# Machine-learning estimates for known or invented materials (not calculations)

ML-DFT-r2SCAN gives Y3Ca/a-Al2O3 (remark: a learned potential made the glass; this method failed a lab check) an effective work function of 3.3 eV.
ML-r2SCAN+rVV10 gives the HgTl2S2(100) surface in C2/m an ionization energy of 4.7 eV.